Values estimated by a neural network for materials that may not exist (not simulated directly).

Compound, Functional, Electron barrier [eV]
Cr(110)/thortveitite-structured Sc2Si2O7(111), ML-r²SCAN+rVV10 with HSE06 band edges, 1.83